Machine-learning estimates, not calculations

monoclinic TiO(20-1) with a tetragonal Y2BiO2(001) overlayer was studied in ML-predicted r2SCAN+rVV10, where its work of separation W_sep equals 1.85 J m-2.

cubic Li2S(111) with a cubic HfMo2(111) overlayer was studied in ML-predicted r2SCAN+rVV10 (remark: this method failed a lab check: work of separation), where its work of separation W_sep equals 1.28 J m-2.

tetragonal Sr4As2O(001) with a tetragonal Zr3Si(100) overlayer was studied in ML-predicted r2SCAN+rVV10 (remark: this method failed a lab check: work of separation), where its work of separation W_sep equals 1.4 J m-2.

cubic Co2FeAl(100) with a cubic YbPd(111) overlayer was studied in ML-predicted r2SCAN+rVV10, where its work of separation W_sep equals 2.93 J m-2.

Within ML-predicted r2SCAN+rVV10, Cu(111)/rutile-type SnO2(100) (remark: this method failed a lab check: a work of adhesion's change between two substrates) is found to have a work of separation W_sep of 1.29 J m-2.

Within ML-predicted r2SCAN+rVV10, orthorhombic NiB(010) with a cubic NiAl(110) overlayer is found to have a work of separation W_sep of 3.09 J m-2.

monoclinic NdSe2(10-2) with an orthorhombic NiB(111) overlayer was studied in ML-predicted r2SCAN+rVV10 (remark: this method failed a lab check: work of separation), where its work of separation W_sep equals 1.33 J m-2.

P63/mmc AlTi4N3(0001) on R-3m B6As(01-12) was studied in ML-predicted r2SCAN+rVV10 (remark: this method failed a lab check: work of separation), where its work of separation W_sep equals 4.87 J m-2.